Compound	Space group	Case	Method	Result
Sn$_{12}$CdTe$_{10}$S$_{3}$	R3	temperature: 300	ML-DFT-r2SCAN	mean lattice thermal conductivity with one isotope of each element at 300 K by the Boltzmann equation in r2SCAN 0.6 W/(m K)
Sr2Te3H7RhPb	P-1	at 300 K	ML-DFT-r2SCAN	isotopically pure lattice thermal conductivity 0.9 W/(m K)
SnPt$_{2}$Hf$_{2}$Ge	Pm	-	ML-DFT-r2SCAN	mean lattice thermal conductivity with one isotope of each element at 300 K by the Boltzmann equation in r2SCAN 13 W/(m K)
Zn2In2Se5	P-3m1	at 300 K	ML-r²SCAN+rVV10	isotopically pure lattice thermal conductivity 2.4 W/(m K)